# Approximate values from a learned model for materials that may not exist

SnBe2Ag2S5 (P1) / ML-HSE / estimated band gap: 2.28 eV
Ti2ZnCdN4 (I-42m) / ML-HSE / estimated band gap: 2.71 eV
Li4CaMo3O12 (P2/c) / ML-GW (G0W0@r2SCAN) / estimated band gap: 5.74 eV
Ba24AsMo7O48 (P1) / ML-HSE / estimated band gap: 1.34 eV